| Formula | Symmetry | Functional | Remark | Result |
|---|---|---|---|---|
| 4H-CdBr2(0001) [4H polytype]/hexagonal GaN(10-10) interface | - | ML-r²SCAN+rVV10 | this method failed a lab check | work of separation 0.32 J/m² |
| tetragonal BaWO4(001)/trigonal BaMg2P2(10-11) interface | - | ML-r²SCAN+rVV10 | this method failed a lab check | work of separation 0.64 J/m² |
| (NH4)2ZnF4 | P21/c, No. 14 | ML-r²SCAN+rVV10 | - | hole mass 2.48 m_e |
| Fm-3m HfN(100) on P4/mbm YB4(001), fit 3 | - | ML-r²SCAN+rVV10 | this method failed a lab check | work of separation 3.35 J/m² |